Estimated by a model fitted to DFT

Compound	System	Theory	Pair binding energy (In_Hf(-1) + O_i(+2) → In_Hf–O_i(+1)) [eV]
baddeleyite-type HfO2	extra, interstitial O atom beside In substituting for Hf	surrogate HSE06	0.93